Machine-learning estimates for materials that may not exist (not simulated directly)

YCrSi in P-6m2 by ML-DFT (r2SCAN) → predicted band-gap energy 0.00 eV
CsKRbYF6 in P-1 by ML-DFT (r2SCAN) → predicted band-gap energy 7.11 eV
La4VAs2 in I4/mmm by ML-r²SCAN+rVV10 → predicted band-gap energy 0.00 eV
Hg4Ga3Au2 in C2/m by ML-DFT (r2SCAN) → predicted band-gap energy 0.00 eV
NbY2Ni in P42/n by ML-DFT (r2SCAN) → predicted band-gap energy 0.00 eV
Hf2ZrIr in Cmcm by ML-DFT (r2SCAN) → predicted band-gap energy 0.00 eV
ScZr3N in P21/c by ML-DFT (r2SCAN) → predicted band-gap energy 0.00 eV
PdAuZn3 in P21/m by ML-DFT (r2SCAN) → predicted band-gap energy 0.00 eV
Fe3Cu12H24Rh in Im-3m by ML-r²SCAN+rVV10 → predicted band-gap energy 0.00 eV
Y2Ru2Sn2C in C2/m by ML-DFT (r2SCAN) → predicted band-gap energy 0.00 eV
Cs2FeBiS4 in I-42m by ML-DFT (r2SCAN) → predicted band-gap energy 1.40 eV
Li11Zr24N36 in Pmmm by ML-DFT (r2SCAN) → predicted band-gap energy 0.00 eV
BaCd2Ga in Amm2 by ML-DFT (r2SCAN) → predicted band-gap energy 0.00 eV
PdAu6In in Amm2 by ML-DFT (r2SCAN) → predicted band-gap energy 0.00 eV
Na2Al2SeO3 in C2 by ML-DFT (r2SCAN) → predicted band-gap energy 3.75 eV
Mn2AlC in R-3m by ML-DFT (r2SCAN) → predicted band-gap energy 0.00 eV